Estimates, from a fitted model

Each compound, then its ML-estimated in-plane lattice constant [Å]
Sr0.94Ba0.06FeAsF (space group P4/nmm, no. 129): 4.04
SrSiP (space group P4/nmm, no. 129): 4.96
NaCuS (space group P4/nmm, no. 129): 3.89
Cs4NCl (space group R-3m, no. 166): 5.43
PrYGe (space group I4/mmm, no. 139): 4.36
Zn1.88Sr0.12Ge3O8 (space group P4332, no. 212): 9.2
HfSiNiAs (space group P4/nmm): 3.66
CeFe2Si2 (space group I4/mmm, no. 139): 3.99
Gd4Te3Ge2O7 (space group I41/amd): 6.9
Mn7Se6 (space group R-3m): 5.24
Ba3SrGe2O6 (space group P-3m1): 6.8
BaH12Br2O6 (space group P321, no. 150): 8.1
Zr0.41Cr2.59 (space group Fd-3m): 7.8
V0.9Nb0.1 (space group Im-3m, no. 229): 4.23
AgW3Cl7 (space group Pn-3, no. 201): 11.4
LaSrCo4Ge7 (space group P63mc): 7.3
TiS2O6 (space group P42/mnm, no. 136): 6.8
LaTlSe2 (space group P-3m1, no. 164): 4.39
MgMn (space group Pm-3m, no. 221): 3.53
AlOTa (space group Im-3m, no. 229): 3.66
BaPrNi2O6 (space group P4/mmm, no. 123): 4.07
NdGe6Cr6 (space group P6/mmm, no. 191): 5.22
Sr2F2Fe2SeS2 (space group I4/mmm, no. 139): 4.04
Zn3GaCrO6 (space group R-3c, no. 167): 4.88
LuFe (space group Pm-3m, no. 221): 3.38
Zr(Co3Ge2)2 (space group R-3m, no. 166): 5.93
Be3FLi4O12P3 (space group P-43n, no. 218): 9.1
Gd0.97Y0.03N (space group Fm-3m, no. 225): 5.44
YH4N2 (space group I41/amd, no. 141): 7.2
Ba3FeRhO6 (space group R-3c, no. 167): 10.0
Cs3LaMo2O9 (space group P63/mmc, no. 194): 7.2
KFe(WO4)2 (space group P-3m1, no. 164): 5.59